The following values are all machine-learning estimates of the named functional's results, rather than calculations or measurements. Some random noise has been added.

In this work, the binding energy (separated minus paired, all defects neutral) for Na substituting for Ge adjacent to a single Mg atom replacing Ge in SiGe (F-43m) at the surrogate HSE06 level is 1.0 eV.
The neutral complex binding energy that surrogate HSE06 assigns to Si containing Mo at an interstitial site and Mg substituting for Si as nearest neighbours is 2.15 eV.
System: interstitial Fe with Cu occupying one Ge site as its nearest neighbour in germanium; functional: surrogate HSE06; binding energy (separated minus paired, all defects neutral): 1.4 eV.
According to surrogate HSE06, the sequential binding energy (energy with which the preformed neutral cluster holds one further neutral interstitial) for the dopant-decorated vacancy In4V in germanium with an interstitial N atom attached equals 3.8 eV.
The surrogate HSE06 prediction for the total association energy (energy released when the vacancy and all dopants come together, all species neutral) of a single GaS2V defect in Si (Fd-3m) is 7.0 eV.
We report the surrogate HSE06 capture energy (drop in energy on adding one neutral interstitial to the neutral cluster) for a dopant-vacancy complex of composition BeV in silicon after capturing interstitial Mo as 2.5 eV.
Evaluating the association energy (energy released on pairing, with all species neutral) for the As-on-Si substitution and the Nb_Ge substitutional defect side by side in SiGe, ordered as zinc blende (the real alloy is random) with surrogate HSE06 gives about 1.26 eV.
At the surrogate HSE06 level, the pair binding strength (energy by which the neutral pair lies below its separate neutral constituents) for the 1NN complex of one Mn atom in an interstitial position with substitutional Br on the Ge site in SiGe, ordered as zinc blende (the real alloy is random) is 1.8 eV.
Next is a single vanadium interstitial held at a vacancy decorated with three Zn on adjacent substitutional sites in germanium (remark: all defects neutral), where surrogate HSE06 puts the incremental interstitial binding energy at 2.2 eV.
